Estimates for ideal, clean interfaces

ML-estimated r²SCAN+rVV10 gives cubic Yb(110) covered by tetragonal Gd₂BiO₂(103) a W_sep of 1.3 J m-2.
ML-estimated r²SCAN+rVV10 predicts that hexagonal WS₂(0001) covered by cubic PrCd(100) (remark: this method failed a lab check: work of separation) has a W_sep of 1.3 J m-2.
ML-estimated r²SCAN+rVV10 predicts that cubic Ir(110) covered by orthorhombic TaNi₃(010) has a W_sep of 5.5 J m-2.
ML-estimated r²SCAN+rVV10 gives Ir(111) on top of NbSi₂(112̄1) (C40 type) (remark: this method has passed no lab check, and failed one on pairs that react) a W_sep of 5 J m-2.
ML-estimated r²SCAN+rVV10 predicts that cubic MgAu(110) covered by tetragonal TiAl(001) has a W_sep of 3 J m-2.
ML-estimated r²SCAN+rVV10 gives Sn(100) on top of Ta₂C(0001) (anti-CdI2 type) (remark: this method has passed no lab check, and failed one on pairs that react) a W_sep of 3.2 J m-2.
ML-estimated r²SCAN+rVV10 gives Hf(0001) on top of Li₂SiO₃(100) (lithium metasilicate type) (remark: this method failed a lab check: a work of adhesion's change between two substrates) a W_sep of 1 J m-2.
ML-estimated r²SCAN+rVV10 gives orthorhombic Ca₂Ge(001) covered by tetragonal CaGeN₂(110) a W_sep of 1.3 J m-2.
ML-estimated r²SCAN+rVV10 gives trigonal Sm₂O₂S(0001) covered by orthorhombic CaH₂(001) a W_sep of 1.1 J m-2.
ML-estimated r²SCAN+rVV10 gives Pm-3m TmAu(110) on Fm-3m Pt(111) a W_sep of 4.4 J m-2.
ML-estimated r²SCAN+rVV10 gives rhombohedral SbI₃(011̄2) covered by tetragonal CuAl₂(110) (remark: this method failed a lab check: work of separation) a W_sep of 0.8 J m-2.
ML-estimated r²SCAN+rVV10 gives orthorhombic K₂PtS₂(011) covered by cubic Na(100) (remark: this method failed a lab check: work of separation) a W_sep of 0.4 J m-2.
ML-estimated r²SCAN+rVV10 predicts that cubic Nb₃Pt(110) covered by orthorhombic Ni₂Ge(100) has a W_sep of 4.1 J m-2.
ML-estimated r²SCAN+rVV10 gives orthorhombic RbO(011) covered by tetragonal NbAs(103) (remark: this method failed a lab check: work of separation) a W_sep of 0.5 J m-2.
ML-estimated r²SCAN+rVV10 gives rhombohedral BaGeF₆(101̄0) covered by rhombohedral BaSiF₆(101̄0) a W_sep of 1 J m-2.
ML-estimated r²SCAN+rVV10 gives cubic YPt₃(100) covered by orthorhombic ZrGe(110) a W_sep of 3.8 J m-2.